# Machine-learning estimates for materials that may not exist

formula, symmetry, theory, predicted derivative of the smallest direct gap with respect to ln V [eV]
SrO(OH), P21/m, ML-r²SCAN, -0.61
CsGd9Ir4O24, C2/c, ML-r²SCAN, 0.26
Na2CaVO(PO4)2, Pnma, ML-r2SCAN+U, 0.15
K3GaP3Pd3S14, I-42d, ML-r2SCAN+rVV10, 0.87
Ba3NiNb2O9, P-3m1, ML-r2SCAN+U, 1.71
LiSr2Cl5, C2/c, ML-r²SCAN, -2.18
LaLuV2O6, P21, ML-r2SCAN+U, 2.08
BaSrMgF6, Imma, ML-r²SCAN, -4.94